ML estimates for materials that may not exist (not simulated directly).

ML-r2SCAN meta-GGA predicts that LiNi12In28 intermetallic (space group Pm-3m, #221) has a rigidity modulus of 41.2 GPa.